Estimates, from a fitted model

# ML-estimated room-temperature thermal conductivity [W/(m K)]; ML-estimated formation enthalpy [eV/at.]; ML-estimated atomic volume [Å³]; ML-estimated incompressibility [GPa]
SrO4As2 (space group R-3m) 2.01, -2.04, 16.8, 35
Ca4Co2O7 3.04, -2.51, 12.2, 130
Co2SiO5 7.0, -1.96, 10.3, 160
Cu0.55Ag0.4In0.94Ga0.06Te2 (space group I-42d) 1.62, -0.31, 31, 39
Sr3As2O8 2.49, -2.62, 13.9, 80
CuBiCl2O 0.79, -1.02, 18.9, 51
CuCr1.3Sn0.7S4 1.35, -0.71, 18.3, 80
SrCdGe 1.67, -0.49, 26, 49
KErBi 2.14, -0.65, 34, 32
phosphorus pentachloride 1.23, -0.75, 28, 7.5
Ba0.51Sr0.49SnO3 3.78, -2.59, 13.6, 170
ErInSeO 1.52, -2.14, 21, 62
LaTe2SbO (space group P4/nmm) 1.23, -1.58, 27, 44
SrLi0.25Ag0.75P 1.80, -0.88, 23, 54
Li3Sb3Te2Se4 0.88, -0.63, 25, 30
SrEr3Sc3RuO12 2.11, -3.48, 12.3, 170
Tl2.25Na0.75InSe3 0.343, -0.61, 29, 23
Ta2Pd0.9In0.1S6 10.7, -0.92, 19.5, 49
NaNd2NbO6 1.79, -3.26, 13.5, 100
Cd0.48Cu0.52F2 2.46, -2.15, 12.2, 90
SmAl3Sr2O8 2.06, -3.51, 14.2, 110
LiMnZn 18.7, -0.13, 15.1, 48
Na2AlZn2SbAs2 1.62, -0.45, 23, 39
KBiSO 1.10, -1.17, 23, 37
CuBTe2 9.7, -0.02, 21, 73
Cs5Zn3Ge4As9 1.09, -0.42, 30, 24
Yb3Sc5O12 5.2, -3.89, 12.3, 170
SnPb0.85Cr0.15S2 0.56, -0.52, 25, 34
Na2SiSeO6 (space group R3) 3.13, -1.96, 11.6, 71
In0.92Sn0.08N 26.2, -0.09, 15.3, 130
Rb7Mn9.6Ti2.4Sb12 1.87, -0.45, 30, 26
Cd0.31Mn0.69Te 1.79, -0.51, 31, 37